ML estimates for real and hypothetical materials.

With ML-r2SCAN meta-GGA, we obtain for SnTi4SiC2 in P-6m2, #187 a shear modulus of 112 GPa. With ML-r2SCAN meta-GGA, we obtain for HfScTi2B10 in R3m a shear modulus of 233 GPa.